Properties predicted by machine learning for possibly hypothetical materials:

According to ML-HSE06+SOC, a GaAs/In$_{0.5}$Ga$_{0.5}$As heterostructure (substrate: GaAs(001)) has a predicted E$_g$(In$_{0.5}$Ga$_{0.5}$As) of 0.77 eV.

According to ML-HSE06+SOC, a MgS/MgS$_{0.875}$Se$_{0.125}$ heterostructure (substrate: GaAs$_{0.5}$P$_{0.5}$(110)) has a predicted E$_g$(MgS$_{0.875}$Se$_{0.125}$) of 4.16 eV.

According to ML-HSE06+SOC, an In$_{0.9375}$Ga$_{0.0625}$Sb/InSb heterostructure (substrate: In$_{0.5}$Al$_{0.5}$Sb(110)) has a predicted E$_g$(InSb) of 0.122 eV.

According to ML-HSE06+SOC, In0.125Ga0.875As0.125Sb0.875/In0.0625Ga0.9375Sb on Zn0.375Cd0.625Se(001) has a predicted E$_g$(In$_{0.0625}$Ga$_{0.9375}$Sb) of 0.573 eV.

At the ML-HSE06+SOC level, a GaSb/InAs$_{0.625}$P$_{0.375}$ heterostructure (substrate: InAs$_{0.75}$P$_{0.25}$(110)) shows a predicted E$_g$(InAs$_{0.625}$P$_{0.375}$) of 0.630 eV.

At the ML-HSE06+SOC level, an In$_{0.5}$Ga$_{0.5}$Sb/In$_{0.0625}$Al$_{0.625}$Ga$_{0.3125}$Sb heterostructure (substrate: GaSb(001)) shows a predicted E$_g$(In$_{0.0625}$Al$_{0.625}$Ga$_{0.3125}$Sb) of 1.28 eV.

At the ML-HSE06+SOC level, a Si$_{0.4375}$Ge$_{0.5625}$/Si$_{0.375}$Ge$_{0.625}$ heterostructure (substrate: Si$_{0.3125}$Ge$_{0.6875}$(001)) shows a predicted E$_g$(Si$_{0.375}$Ge$_{0.625}$) of 0.91 eV.

At the ML-HSE06+SOC level, an InAs$_{0.125}$P$_{0.875}$/Al$_{0.25}$Ga$_{0.75}$As heterostructure (substrate: GaAs(110)) shows a predicted E$_g$(Al$_{0.25}$Ga$_{0.75}$As) of 1.63 eV.

According to ML-HSE06+SOC, Ge0.875Sn0.125/In0.1875Al0.8125As on Si(110) has a predicted E$_g$(In$_{0.1875}$Al$_{0.8125}$As) of 1.00 eV.

According to ML-HSE06+SOC, a Si$_{0.75}$Ge$_{0.25}$/Si$_{0.90625}$Sn$_{0.09375}$ heterostructure (substrate: Si(110)) has a predicted E$_g$(Si$_{0.90625}$Sn$_{0.09375}$) of 0.579 eV.

According to ML-HSE06+SOC, an Al$_{0.8125}$Ga$_{0.1875}$As$_{0.125}$P$_{0.875}$/GaP heterostructure (substrate: AlAs$_{0.1875}$P$_{0.8125}$(001)) has a predicted E$_g$(GaP) of 2.00 eV.

According to ML-HSE06+SOC, Si/Si0.40625Ge0.59375 on Ge(001) has a predicted E$_g$(Si$_{0.40625}$Ge$_{0.59375}$) of 0.70 eV.